| compound | symmetry | theory | net moment [μB/atom] |
|---|---|---|---|
| Ni3Au2Ga | Pmmm | ML-optB86b-vdW | 0.001 |